compound & symmetry & system & method & γ$_{surf}$ [J/m2] \\
\hline
orthorhombic dicalcium stannide & - & (210) face & ML-r²SCAN & 0.7 \\
trigonal Rb$_{3}$FCl$_{2}$ & P$\bar{3}$m1 & (21$\bar{3}$2) face & ML-r²SCAN & 0.2 \\
NiHg5As3P & Pm-3m & (210) surface & ML-r²SCAN+D4 & 0.4 \\
AgMg3Pd(SbO4)3 & Imma & (011) surface & ML-r²SCAN+rVV10 & 1.4 \\